ML-r2SCAN+rVV10 gives the 1L α-In2Se3 (octahedral In down)/ZrSiS interface an energy per unit area to separate the interface into unrelaxed slabs of 0.33 J/m2.
ML-r2SCAN+rVV10 gives the 1L TiS3/Pd(110) interface an energy per unit area to separate the interface into unrelaxed slabs of 1.84 J/m2.
ML-r2SCAN+rVV10 predicts that the 1L Sb2Te3/Pt3Sn(111) interface has an energy per unit area to separate the interface into unrelaxed slabs of 1.30 J/m2.
ML-r2SCAN+rVV10 gives the 1L GeSe/Cd(10-10) interface an energy per unit area to separate the interface into unrelaxed slabs of 0.55 J/m2.
ML-r2SCAN+rVV10 gives the 1L BiOCl/PdBi2 interface an energy per unit area to separate the interface into unrelaxed slabs of 0.27 J/m2.
ML-r2SCAN+rVV10 predicts that the 1L PtS2/VTe2 interface has an energy per unit area to separate the interface into unrelaxed slabs of 0.29 J/m2.
ML-r2SCAN+rVV10 gives the 1L SnS2/1T-TaSe2 interface an energy per unit area to separate the interface into unrelaxed slabs of 0.24 J/m2.
ML-r2SCAN+rVV10 gives the 1L GeS/ZrSiSe interface an energy per unit area to separate the interface into unrelaxed slabs of 0.30 J/m2.
ML-r2SCAN+rVV10 gives the 1L phosphorene/AuAl2(111) interface an energy per unit area to separate the interface into unrelaxed slabs of 1.03 J/m2.
ML-r2SCAN+rVV10 gives the 1L ZrS2/RuAl(110) interface an energy per unit area to separate the interface into unrelaxed slabs of 1.99 J/m2.
ML-r2SCAN+rVV10 gives the 1L ZrS2/NbS2 interface an energy per unit area to separate the interface into unrelaxed slabs of 0.26 J/m2.
ML-r2SCAN+rVV10 gives the 1L TiS3/Al(100) interface an energy per unit area to separate the interface into unrelaxed slabs of 2.41 J/m2.
ML-r2SCAN+rVV10 gives the 1L MoSi2N4/Pb(111) interface an energy per unit area to separate the interface into unrelaxed slabs of 0.32 J/m2.
ML-r2SCAN+rVV10 gives the 1L PtSe2/V(110) interface an energy per unit area to separate the interface into unrelaxed slabs of 3.60 J/m2.
ML-r2SCAN+rVV10 predicts that the 1L MoSSe (Se side down)/Au(100) interface has an energy per unit area to separate the interface into unrelaxed slabs of 0.73 J/m2.